Approximate values: calculated results with some random noise added.

When migration of the S_Si–V_Si pair in 3C-SiC (1+ charge state, unpaired electrons: 1) is treated with approximate DFT-r2SCAN, the peak energy of the highest guest-atom jump is 1.79 eV.
The approximate DFT-r2SCAN peak energy of the highest guest-atom jump for migration of the In_Mo–V_Mo pair in bcc Mo is 0.2 eV.
For migration of the Sn_Si–V_Si pair in 4H-SiC (neutral charge state, unpaired electrons: 2), the peak energy of the highest guest-atom jump expected from approximate DFT-r2SCAN is about 4.7 eV.
The peak energy of the highest guest-atom jump for migration of the N_O–V_O pair in corundum Al₂O₃ (1+ charge state), according to approximate DFT-r2SCAN, is about 2.0 eV.
This section concerns Ga migration by the vacancy mechanism in TiSi2 (Fddd, C54, on Ti's site, paired with a vacancy of Ti), whose peak energy of the highest guest-atom jump in approximate DFT-r2SCAN is about 2.20 eV.
For the peak energy of the highest guest-atom jump of migration of the Ca_In–V_In pair in zinc blende InP (4- charge state) (remark: The guest and the vacancy have formal charges of one sign, so they may repel, and be kept together only by the definition), approximate DFT-r2SCAN yields 0.68 eV.
The approximate DFT-HSE06 number for the peak energy of the highest guest-atom jump of migration of the Sc_Ga–V_Ga pair in β-Ga₂O₃ (3- charge state) (remark: r2SCAN's barrier changed by -0.47 eV from the smaller supercell to the larger, so it may not be converged in the cell's size) is 2.27 eV.
If approximate DFT-r2SCAN is used for migration of the C_O–V_O pair in wurtzite BeO (2- charge state) (remark: At the highest saddle the closed shell isn't the lowest electronic state), the resulting peak energy of the highest guest-atom jump is 5.35 eV.
Using approximate DFT-r2SCAN, we find that the peak energy of the highest guest-atom jump for migration of the Ti_Au–V_Au pair in fcc Au is about 0.68 eV.
Here the peak energy of the highest guest-atom jump for migration of the Y_Al–V_Al pair in corundum Al₂O₃ (3- charge state) is given by approximate DFT-HSE06 as 2.6 eV.
